Machine-learning estimates for possibly hypothetical materials:

Crystal & Symmetry & Case & Theory & Remark & Result \\
\hline
Cu$_{4}$Sn$_{2}$Ge$_{8}$Au$_{4}$C$_{3}$ & R3m & - & ML-r2SCAN & - & estimated VBM–CBM gap 0.00 eV \\
ordered BaSrZn$_{0.5}$Hg$_{0.5}$As$_{2}$ & Cmc2$_{1}$ & - & ML-r2SCAN+rVV10 & - & m$_{h}$ 0.42 m_e \\
amorphous In$_{6}$As$_{86}$S$_{8}$ & - & - & ML-r2SCAN+rVV10 & a learned potential made the glass & elastic modulus 31.9 GPa \\
Rb2Na5In3Te3S2 & P-1 & - & ML-r2SCANh & - & enthalpy of formation -0.98 eV per atom \\
KSr$_{2}$Al$_{2}$F$_{11}$ & I4/mmm & - & ML-r2SCAN & - & effective mass of electrons 0.57 m_e \\
trigonal BaMg$_{2}$As$_{2}$(10$\bar{1}$1) grown on rhombohedral Ca$_{2}$AsI(10$\bar{1}$4) & - & - & ML-r2SCAN+rVV10 with HSE06 band edges & - & ΔE$_{v}$ (BaMg$_{2}$As$_{2}$ relative to Ca$_{2}$AsI) 0.09 eV \\
AgCd2GaO4 & Pmn21 & In on Cd's site & ML-r2SCAN with HSE06 band edges & further charges may be stable & ε(1+/0) − E$_{v}$ 1.15 eV \\
Mg$_{2}$NiGa & F$\bar{4}$3m & Mg–Ni exchange defect, charge: 0 & ML-r2SCAN & - & E$_{f}$ (close antisite pair) 0.70 eV \\
Al$_{2}$Si$_{2}$O$_{7}$ & C2/c & magnesium atom occupying an aluminum lattice site & ML-r2SCAN with HSE06 band edges & further charges may be stable & ε(0/1−) − E$_{v}$ 2.09 eV \\
amorphous Sm0.7Pr0.3O1.5 on monolayer MoS2 & - & - & ML-r2SCAN with hybrid band edges & a learned potential made the glass; this method failed a lab check; 4f levels left out & electron tunneling barrier 3.36 eV \\
a-HfO$_{2}$/crystalline Ir$_{3}$Tc interface, with 4.5 O/nm² at the interface & - & - & ML-r2SCAN & a learned potential made the glass; this method failed a lab check & effective work function (EWF) 5.34 eV \\
amorphous 61.9SiO$_{2}$–29La$_{2}$O$_{3}$–9SrO (mol%) & - & - & ML-r2SCAN with HSE06's shift & a learned potential made the glass; this method failed a lab check & estimated Tauc optical gap 6.19 eV \\